Estimates, from a fitted model

Columns: ML-estimated dielectric constant; ML-estimated energy gap [eV]
CoLa$_{2}$B$_{2}$O$_{7}$: 14 3.41
Ba$_{0.6}$Sr$_{1.4}$BSbRu$_{0.018}$O$_{6.04}$: 13 3.45
Sr$_{7}$CaHf$_{4}$N$_{4}$O$_{10}$: 24 3.22
VCuO$_{2}$: 12 1.76
Sr$_{2}$Si$_{2}$NiO$_{7}$ (P$\bar{4}$2$_{1}$m): 8 5.02
perovskite ErScO$_{3}$: 24 5.86
CaN: 13 0.85
Nd$_{2}$Pt$_{2}$O$_{5}$: 17 2.01
Ca$_{3}$Cr$_{2}$O$_{9}$: 9 2.35
Na$_{2}$InScO$_{4}$: 12 4.68
NdScSe$_{3}$: 21 1.24
Ca$_{2}$MgTeO$_{6}$: 13 4.30
AgSiNO: 9 3.27
La₂CoMoO₆: 22 0.38
SrTcPtO$_{5}$: 11 1.20
AlKGeO$_{4}$ (Pnma): 6.4 5.94
CaSiMoO$_{5}$: 15 1.28
Rb$_{6}$Gd$_{2}$Fe$_{2}$Cl$_{4}$O$_{7}$: 9 2.72
Ga$_{3}$Ag$_{5}$Se$_{6}$S: 11 1.45
PbSn$_{0.1}$Ti$_{0.9}$O$_{3}$: 130 3.71
Li3Ta0.95Nb0.05B0.076O4.115: 15 4.72
Ca$_{2}$MgCrO$_{6}$: 16 1.76
TbScS$_{3}$: 21 2.01
ZnBrCl: 6.1 5.44
Ba4BiTb3O10: 29 3.27
K$_{2}$Mg$_{5}$H$_{12}$: 8 4.26
BNiO$_{3}$: 9 1.92
EuH$_{12}$S$_{6}$I$_{3}$: 6.6 2.05
Ba$_{4}$Nd$_{2}$Cu$_{6}$O$_{13}$: 17 1.25
CeIrClO$_{4}$: 14 1.23
Lu$_{3}$RuBr$_{12}$: 5.9 2.15
Mn$_{2}$Sb$_{3}$FO$_{6}$: 14 2.83